Surrogate-model predictions

crystal; functional; remark; result
Zr3AlN(010) on top of NbGe2(0001); ML-r2SCAN+rVV10; -; interface separation energy 4.1 J/m²
Pm-3m HfRu(110) on F-43m CuI(110); ML-r2SCAN+rVV10; this method failed a lab check: work of separation; interface separation energy 1.5 J/m²
TiAl(101) on top of Ti-terminated Ti2SC(0001); ML-r2SCAN+rVV10; this method has passed no lab check, and failed one on pairs that react; work of interfacial separation per unit area 3.9 J/m²
YCo5(10-10) on top of Hf3AlN(001); ML-r2SCAN+rVV10; -; interface separation energy 4.4 J/m²
P63/mmc TaS2(0001) on Ibam SiS2(010); ML-r2SCAN+rVV10; this method failed a lab check: work of separation; interface separation energy 0.2 J/m²
I41/amd Sn(100) on F-43m ZnSe(100); ML-r2SCAN+rVV10; this method failed a lab check: work of separation; interface separation energy 0.5 J/m²
NdHg(110) on top of InS(010); ML-r2SCAN+rVV10; this method failed a lab check: work of separation; interface separation energy 1.8 J/m²
YZn(111) on top of Pt2B(10-10); ML-r2SCAN+rVV10; -; interface separation energy 3.8 J/m²
Pd5B2(100) on top of LuIr2(110); ML-r2SCAN+rVV10; -; interface separation energy 3.9 J/m²
Pd(100) on top of Bi2Al4O9(010); ML-r2SCAN+rVV10; this method failed a lab check: work of separation; interface separation energy 0.6 J/m²
Si3Ge(112) [diamond structure (110)] on top of AlN(11-20); ML-r2SCAN+rVV10; -; interface separation energy 2.2 J/m²
ZrH2(101) on top of ZnTe(110); ML-r2SCAN+rVV10; this method failed a lab check: work of separation; interface separation energy 0.9 J/m²
Ti2O3(11-20) on top of GeSe(100); ML-r2SCAN+rVV10; this method failed a lab check: work of separation; interface separation energy 0.6 J/m²
GdScO3(001) on top of VFeSb(110); ML-r2SCAN+rVV10; -; interface separation energy 2.4 J/m²
Pt3Ge2(001) on top of ZrSi(001); ML-r2SCAN+rVV10; -; interface separation energy 2.7 J/m²
VRh3(100) on top of cubic CdS(100); ML-r2SCAN+rVV10; this method failed a lab check: work of separation; interface separation energy 2.9 J/m²
Pnma TiSi(210) on R-3m B(01-12); ML-r2SCAN+rVV10; this method failed a lab check: work of separation; interface separation energy 3.4 J/m²
Pd(111) on top of ScN(001); ML-r2SCAN+rVV10; this method failed its lab check; work of interfacial separation per unit area 2.2 J/m²
Cu(001) on Mo2N(100) (anti-anatase structure); ML-r2SCAN+rVV10; this method has passed no lab check, and failed one on pairs that react; work of interfacial separation per unit area 3 J/m²
MnIr(112) on top of TlSbTe2(11-20); ML-r2SCAN+rVV10; this method failed a lab check: work of separation; interface separation energy 2 J/m²
W5Si3(110) on top of P2O5(100); ML-r2SCAN+rVV10; this method failed a lab check: work of separation; interface separation energy 0.7 J/m²
Fm-3m Au(111) on Cmcm SrSn(010); ML-r2SCAN+rVV10; -; interface separation energy 1.6 J/m²
Ni3C(01-12) on top of TiTe2(0001); ML-r2SCAN+rVV10; -; interface separation energy 1.8 J/m²
LaSe(100) on top of Nb4N5(001); ML-r2SCAN+rVV10; -; interface separation energy 1.6 J/m²